Rough figures, taken from calculations and perturbed at random.

Modelling the nitrogen-yttrium pair (N_O–Y_Al) in corundum (aluminum(III) oxide) (remark: N_O–Y_Al(+4) may not be converged; the host may rearrange around N_O–Y_Al(+3); the host may rearrange around N_O–Y_Al(+4)) with approximate r²SCAN, one finds that the ε(+3/+4) − E_v is -0.4 eV.
Property: ε(+1/+2) − E_v; system: the nitrogen-nitrogen pair (N_O–N_O) in alpha-aluminum(III) oxide; approximate r²SCAN value: about 1.6 eV.
The ε(0/+1) − E_v for the oxygen-rhenium pair (O_S–Re_Mo) in 2H-moly disulfide (P6₃/mmc), according to approximate r²SCAN, is 0.58 eV.
The approximate PBE0 data give the ε(+4/+6) − E_v for the sulfur-oxygen pair (S_O–Oᵢ) in monoclinic hafnium(IV) oxide (remark: S_O–O_i(+6) has rearranged away from the named sites; S_O–O_i(+6) may not be converged; S_O–O_i(+4) has rearranged away from the named sites) as 1.56 eV.
The predicted ε(0/+1) − E_v for the tin-copper pair (Sn_Si–Cuᵢ) in diamond cubic elemental silicon, using approximate r²SCAN, is about 1.0 eV.
Question: For the gallium-titanium pair (Ga_Hf–Ti_Hf) in HfZrO₄ (hafnium zirconate) (Pc, modeled as an ordered alloy) (remark: some electrons of Ga_Hf–Ti_Hf(-4) may be the host's own; the host may rearrange around Ga_Hf–Ti_Hf(-4)), what is the ε(-4/-3) − E_v in approximate HSE06? Answer: about 5.29 eV.
The approximate PBE0 number for the ε(0/+1) − E_v of the strontium-yttrium pair (Sr_Hf–Y_Hf) in HfZrO₄ (hafnium zirconate) (Pc, modeled as an ordered alloy) (remark: the host may rearrange around Sr_Hf–Y_Hf(+1)) is about 1.5 eV.
For the ε(-3/+1) − E_v for C on O's site next to Ga on Zr's site in monoclinic ZrO2 (P21/c), the approximate HSE06 value is 3.18 eV.
